ML-DFT (r2SCAN) predicts that Ce3Er9Si28Ni12 (space group Cccm) has a hydrostatic bulk modulus of 126 GPa.
ML-DFT (r2SCAN) gives hexagonal BSb2Sc3V3 (space group No. 189) a hydrostatic bulk modulus of 101 GPa.
ML-r2SCAN+U gives orthorhombic BiO3Sb (space group No. 62) a hydrostatic bulk modulus of 41 GPa.
ML-DFT (r2SCAN) predicts that cubic MgO6PtSr3 (space group No. 203) has a hydrostatic bulk modulus of 116 GPa.
ML-r2SCAN+rVV10 gives monoclinic Ge4H12OTi (space group No. 14) a hydrostatic bulk modulus of 11 GPa.
ML-DFT (r2SCAN) predicts that orthorhombic Al5Au7Er7Ta3Zn7 (space group No. 62) has a hydrostatic bulk modulus of 111 GPa.
ML-DFT (r2SCAN) predicts that TaReC (space group P4/nmm) has a hydrostatic bulk modulus of 329 GPa.
ML-DFT (r2SCAN) gives orthorhombic Rh2Si3W (space group No. 26) a hydrostatic bulk modulus of 223 GPa.
ML-DFT (r2SCAN) gives La2AgGa3 (space group Cm) a hydrostatic bulk modulus of 66 GPa.
ML-DFT (r2SCAN) predicts that triclinic BCuK2O11P3 (space group No. 2) has a hydrostatic bulk modulus of 33 GPa.
ML-DFT (r2SCAN) gives orthorhombic Al5BaIrSi (space group No. 59) a hydrostatic bulk modulus of 74 GPa.
ML-DFT (r2SCAN) gives monoclinic CoNdZn (space group No. 12) a hydrostatic bulk modulus of 66 GPa.
ML-DFT (r2SCAN) gives cubic AlOs2Ta (space group No. 225) a hydrostatic bulk modulus of 289 GPa.
ML-DFT (r2SCAN) predicts that triclinic O12Sn3Tl4 (space group No. 1) has a hydrostatic bulk modulus of 155 GPa.
ML-DFT (r2SCAN) predicts that triclinic B2KNbO6 (space group No. 2) has a hydrostatic bulk modulus of 49 GPa.
ML-DFT (r2SCAN) predicts that hexagonal AsCaCu2Sb (space group No. 176) has a hydrostatic bulk modulus of 67 GPa.
ML-r2SCAN+rVV10 gives monoclinic At6Ge3K2Pd3Te4 (space group No. 11) a hydrostatic bulk modulus of 23 GPa.
ML-r2SCAN+rVV10 predicts that monoclinic Se5Tl2 (space group No. 5) has a hydrostatic bulk modulus of 21 GPa.
ML-DFT (r2SCAN) predicts that orthorhombic Hg3Se2Te (space group No. 44) has a hydrostatic bulk modulus of 47 GPa.
ML-DFT (r2SCAN) predicts that orthorhombic Ni4Si4Zr3 (space group No. 71) has a hydrostatic bulk modulus of 181 GPa.
ML-DFT (r2SCAN) gives triclinic C14H18N4O3 (space group No. 2) a hydrostatic bulk modulus of 12 GPa.
ML-DFT (r2SCAN) gives LiScTiMnAl2Ga2 (space group Amm2) a hydrostatic bulk modulus of 86 GPa.
ML-DFT (r2SCAN) predicts that Ti3Cr2Ni5 (space group P3m1) has a hydrostatic bulk modulus of 166 GPa.
ML-DFT (r2SCAN) predicts that tetragonal Hf4N3Nb2Ti12 (space group No. 139) has a hydrostatic bulk modulus of 142 GPa.